Predictions of a model fitted to DFT (not calculations):

crystal & theory & remark & formation energy per atom (ΔE_f) [eV/atom] \\
\hline
glassy Ga41Si28Te31 & ML-r2SCAN+D3 & a learned potential made the glass & -0.18 \\
glassy Si0.38Al0.38Sc0.19La0.05OxNy (N/(N+O) = 0.11) & ML-r2SCAN & a learned potential made the glass & -2.96 \\
amorphous Si42Sr38La11Ta9 oxynitride with 31% N & ML-r2SCAN & a learned potential made the glass & -2.58 \\
amorphous Si41Al34Y25 oxide & ML-r2SCAN & a learned potential made the glass & -3.21 \\
amorphous Ta10Ga8Te82 & ML-r2SCAN+D3 & a learned potential made the glass & -0.08 \\
glassy Si0.6Mg0.4OxNy (N/(N+O) = 0.36) & ML-r2SCAN & a learned potential made the glass & -2.21 \\
glassy Ga38Ge26Se11Te25 & ML-r2SCAN+D3 & a learned potential made the glass & -0.22 \\
glassy SrO-SiO2-TiO2-Ta2O5 (34.7 mol% SiO2, 5.1 mol% TiO2 and 2 mol% Ta2O5, balance SrO) & ML-r2SCAN & a learned potential made the glass & -3.21 \\
glassy Ge4Sb39Se57 & ML-r2SCAN+D3 & a learned potential made the glass & -0.17 \\
glassy S20Sb18Se51Te11 & ML-r2SCAN+D3 & a learned potential made the glass & -0.04 \\
glassy La2O3-Al2O3-SiO2 (34.4 mol% La2O3 and 25.6 mol% Al2O3, balance SiO2) & ML-r2SCAN & a learned potential made the glass & -3.37 \\
glassy SiO2-Sc2O3-Ta2O5 (17.8 mol% Sc2O3 and 9.6 mol% Ta2O5, balance SiO2) & ML-r2SCAN & a learned potential made the glass & -3.10 \\
glassy Ga2Ge32Se33Si8Te25 & ML-r2SCAN+D3 & a learned potential made the glass & -0.11 \\
glassy Sb24Se67Si9 & ML-r2SCAN+D3 & a learned potential made the glass & -0.21 \\
amorphous La45Al31Ti24 oxynitride with 32% N & ML-r2SCAN & a learned potential made the glass & -2.67 \\
glassy La2O3-Ta2O5-SiO2 (33.6 mol% Ta2O5 and 18.2 mol% SiO2, balance La2O3) & ML-r2SCAN & a learned potential made the glass & -3.36 \\
amorphous Si88Y7Al5 oxynitride with 14% N & ML-r2SCAN & a learned potential made the glass & -2.66 \\
amorphous Si89Ta11 oxide & ML-r2SCAN & a learned potential made the glass & -2.92 \\
amorphous Si41Mg27Sc23Ti9 oxynitride with 36% N & ML-r2SCAN & a learned potential made the glass & -2.41 \\
amorphous As11Si9Te56Se24 & ML-r2SCAN+D3 & a learned potential made the glass & 0.00 \\
amorphous Y63Al26Sb11 oxide & ML-r2SCAN & a learned potential made the glass & -3.31 \\
glassy Si0.77Ti0.23O2 & ML-r2SCAN & a learned potential made the glass & -2.94 \\
amorphous As29Se28S43 & ML-r2SCAN+D3 & a learned potential made the glass & -0.01 \\
glassy S64Sb7Si29 & ML-r2SCAN+D3 & a learned potential made the glass & -0.53 \\